Note: every value here is a machine-learned estimate of the named method's result; none was calculated or measured. Some random noise has been added.

Our surrogate HSE06 estimate of the complex binding energy (sum of the two neutral formation energies minus that of the neutral pair) for a complex of the Mo-on-Zn substitution and the Bi_Se substitutional defect at nearest-neighbour separation in zinc-blende ZnSe is about 2.7 eV.
The short answer is that the surrogate HSE06 pair binding strength (energy by which the neutral pair lies below its separate neutral constituents) for Y2O3 (Ia-3) containing a single S atom replacing O and Au at an interstitial site as nearest neighbours is 0.2 eV.
Density functional theory with surrogate HSE06 puts the pair binding energy for the nearest-neighbour configuration of the Mn interstitial and the O vacancy in fluorite CeO2 (remark: all defects neutral) at 1.3 eV.
With the surrogate HSE06 functional, the neutral-pair binding energy for the Ni_La substitutional defect paired with a vacancy on the Al sublattice at nearest-neighbour distance in LaAlO3 works out to about 0.0 eV.
Surrogate HSE06 pair stabilization energy (energy saved by combining two neutral defects into a neutral complex) for a single vanadium interstitial in the first coordination shell of the N-on-O substitution in rock-salt MgO: about 5.0 eV.
The entry for the Cr interstitial next to an extra Au atom between lattice sites in zinc-blende BAs (remark: all defects neutral) records the surrogate HSE06 defect-defect binding energy as 1.42 eV.
Using surrogate HSE06, we find that the binding energy (neutral pair relative to its separate neutral parts, positive if bound) for the Ag interstitial immediately neighbouring Sr at a site normally held by Cu in cuprite Cu2O is about 1.1 eV.
For a system consisting of Sb occupying one C site and Ge substituting for Si side by side in 3C-SiC, the surrogate HSE06 neutral-pair binding energy (positive when the pair is more stable than its separate neutral parts) is 0.5 eV.
Method: surrogate HSE06; property: defect-pair binding energy (all species neutral, positive for attraction); structure: Br substituting for O as a nearest neighbour of substitutional Au on the In site in bixbyite In2O3; value: 1.88 eV.
[surrogate HSE06] The pairwise binding energy for a complex of a single Ni interstitial and one H atom in an interstitial position at nearest-neighbour separation in InP (remark: all defects neutral) is 1.44 eV.
Question: For quartz-type GeO2 with F occupying one O site sitting right next to a single P atom replacing O (remark: all defects neutral), what is the defect-defect binding energy in surrogate HSE06? Answer: 2.9 eV.
We report the surrogate HSE06 neutral-state binding energy for a complex of Bi substituting for S and the Pd-on-Mo substitution at nearest-neighbour separation in monolayer MoS2 as 1.8 eV.
According to surrogate HSE06, the binding energy (separated minus paired, all defects neutral) for the nearest-neighbour pair of one Bi atom in place of a host O atom and the Pd-on-Be substitution in wurtzite BeO equals 7.7 eV.
Using surrogate HSE06, we find that the neutral-state binding energy for substitutional Au on the Sr site and the Hf_Ti substitutional defect on neighbouring sites in SrTiO3 is 0.1 eV.
